Estimates for ideal, clean interfaces

Task: estimate the ML-predicted r²SCAN+rVV10 result for Cmcm SrSn(010) on Fm-3m Co2MnAl(111).
Answer: ideal work of separation 1.94 J m⁻²

Task: estimate the ML-predicted r²SCAN+rVV10 result for a tetragonal ZrH2(101)/antiperovskite Ti3AlN(100) junction.
Answer: ideal work of separation 2.56 J m⁻²

Q: What does ML-predicted r²SCAN+rVV10 give for a fcc Cu(110)/hexagonal NiSb(10-10) junction?
A: The ideal work of separation is 1.92 J m⁻².

Task: estimate the ML-predicted r²SCAN+rVV10 result for a cubic TbHg(110)/cubic YH2(111) junction.
Answer: ideal work of separation 1.6 J m⁻²

Task: estimate the ML-predicted r²SCAN+rVV10 result for a rock-salt TbTe(100)/tetragonal PaAs2(001) junction.
Answer: ideal work of separation 0.95 J m⁻²

Q: What does ML-predicted r²SCAN+rVV10 give for an orthorhombic Zr3AlN(001)/cubic BAs(111)B junction (remark: this method failed a lab check: work of separation)?
A: The ideal work of separation is 2.98 J m⁻².

Task: estimate the ML-predicted r²SCAN+rVV10 result for an orthorhombic InPO4(011)/monoclinic YTaO4(001) junction.
Answer: ideal work of separation 1.48 J m⁻²

Q: What does ML-predicted r²SCAN+rVV10 give for a hexagonal HfB2(10-11)/cubic RbCaF3(100) junction (remark: this method failed a lab check: work of separation)?
A: The ideal work of separation is 1.32 J m⁻².

Task: estimate the ML-predicted r²SCAN+rVV10 result for a bcc Ta(110)/cubic ErSb(100) junction.
Answer: ideal work of separation 2.5 J m⁻²

Q: What does ML-predicted r²SCAN+rVV10 give for an α-Ti3SiC2(0001)/rhombohedral Ba2NF(01-12) junction (remark: this method failed a lab check: work of separation)?
A: The ideal work of separation is 0.93 J m⁻².

Q: What does ML-predicted r²SCAN+rVV10 give for a zircon-type NbBO4(100)/tetragonal ZnSiAs2(101) junction?
A: The ideal work of separation is 0.74 J m⁻².

Task: estimate the ML-predicted r²SCAN+rVV10 result for I-42d AgGaTe2(101) on R-3m SnSb2Te4(0001).
Answer: ideal work of separation 0.23 J m⁻²

Q: What does ML-predicted r²SCAN+rVV10 give for the fluorite-type ThO2(110)/Nb(110) interface (remark: this method failed a lab check: a work of adhesion's change between two substrates)?
A: The ideal work of separation is 1.39 J m⁻².

Task: estimate the ML-predicted r²SCAN+rVV10 result for a cubic Na2S(111)/rhombohedral AlF3(0001) junction.
Answer: ideal work of separation 1.02 J m⁻²

Task: estimate the ML-predicted r²SCAN+rVV10 result for P63/mcm Hf5Ge3(0001) on Cmc21 Cs2S3(110) (remark: this method failed a lab check: work of separation).
Answer: ideal work of separation 1.46 J m⁻²

Q: What does ML-predicted r²SCAN+rVV10 give for an α-V3S(101)/tetragonal ZnSnAs2(110) junction (remark: this method failed a lab check: work of separation)?
A: The ideal work of separation is 2.32 J m⁻².

Task: estimate the ML-predicted r²SCAN+rVV10 result for P63/mmc Ti2InN(10-10) on P63/mmc Nb2GaC(10-10).
Answer: ideal work of separation 4.14 J m⁻²

Task: estimate the ML-predicted r²SCAN+rVV10 result for Pm-3m TmAu(111) on Fddd Sc2Te3(001) (remark: this method failed a lab check: work of separation).
Answer: ideal work of separation 1.47 J m⁻²

Task: estimate the ML-predicted r²SCAN+rVV10 result for R-3m Ca2Pt3O8(0001) on P63/mmc MoTe2(0001).
Answer: ideal work of separation 0.45 J m⁻²

Q: What does ML-predicted r²SCAN+rVV10 give for a cubic Tl2PtCl6(111)/tetragonal YPO4(100) junction?
A: The ideal work of separation is 0.55 J m⁻².

Q: What does ML-predicted r²SCAN+rVV10 give for a hexagonal WB2(0001)/cubic ZrB12(110) junction?
A: The ideal work of separation is 5.18 J m⁻².

Q: What does ML-predicted r²SCAN+rVV10 give for a cubic HfC(100)/cubic ErAuSn(110) junction (remark: this method failed a lab check: work of separation)?
A: The ideal work of separation is 2.03 J m⁻².

Task: estimate the ML-predicted r²SCAN+rVV10 result for C2/c YNbO4(010) on F-43m GaP(110).
Answer: ideal work of separation 0.54 J m⁻²

Q: What does ML-predicted r²SCAN+rVV10 give for the C40-type TaSi2(11−21)/CoAl(110) interface (remark: this method has passed no lab check, and failed one on pairs that react)?
A: The ideal work of separation is 3.58 J m⁻².

Task: estimate the ML-predicted r²SCAN+rVV10 result for Pm-3m ThTe(110) on P3221 SiO2(10-10) (remark: this method failed a lab check: work of separation).
Answer: ideal work of separation 2.8 J m⁻²

Task: estimate the ML-predicted r²SCAN+rVV10 result for I4/mmm TaNi2(110) on Im-3m Mo(111).
Answer: ideal work of separation 5.01 J m⁻²

Q: What does ML-predicted r²SCAN+rVV10 give for the Al-terminated 211 MAX-type Ta2AlC(0001)/Ir(111) interface (remark: this method has passed no lab check, and failed one on pairs that react)?
A: The ideal work of separation is 5.02 J m⁻².

Q: What does ML-predicted r²SCAN+rVV10 give for a delafossite PtCoO2(01-12)/antiperovskite Ti3InN(100) junction?
A: The ideal work of separation is 3.77 J m⁻².

Task: estimate the ML-predicted r²SCAN+rVV10 result for Fm-3m LiCl(100) on Pnma NdBO3(101).
Answer: ideal work of separation 0.63 J m⁻²

Q: What does ML-predicted r²SCAN+rVV10 give for R-3m SrSn2As2(0001) on Pnma PtSi(101)?
A: The ideal work of separation is 1.36 J m⁻².

Task: estimate the ML-predicted r²SCAN+rVV10 result for a CsCl-type ThTe(110)/fcc Au(111) junction.
Answer: ideal work of separation 2.25 J m⁻²

Q: What does ML-predicted r²SCAN+rVV10 give for the calcite-type CaCO3(10−14)/Cu(111) interface (remark: this method failed a lab check: a work of adhesion's change between two substrates)?
A: The ideal work of separation is 0.63 J m⁻².